# Predictions of a model fitted to DFT for possibly hypothetical materials (not simulated directly)

P-3m1 SrMg2Sb2(0001) on F-43m CdS(110) | ML-r²SCAN+rVV10 with HSE06 band edges | valence band offset ΔE_v (positive if lower in CdS) 1.37 eV
C2 Nb2 Zr1 in Immm, #71 | ML-PBEsol | G 131 GPa
bilayer SrPTe3 | ML-r²SCAN+rVV10 (remark: this method failed a lab check) | work of separation W_sep 0.272 J m⁻²
BBN in Cmc21, #36, for T = 300 K | ML-r2SCAN | κ_lat without phonon-isotope scattering 1.43 W/mK
amorphous Al–As–Te (7 at.% Al, 54 at.% As and 39 at.% Te) | ML-r2SCAN (remark: a learned potential made the glass) | ε_s 21.2
amorphous Zr–Y–Te–Se (23 at.% Zr, 7 at.% Y, 56 at.% Te and 14 at.% Se) | ML-r²SCAN+rVV10 (remark: a learned potential made the glass) | mass density 5.44 g cm⁻³
NiSi (011) (MnP type)–CuZn (110) interface | ML-r²SCAN+rVV10 (remark: this method failed a lab check) | W_sep 2.69 J m⁻²
CsKTcF6 in Pccm | ML-r2SCAN | B_0 27.1 GPa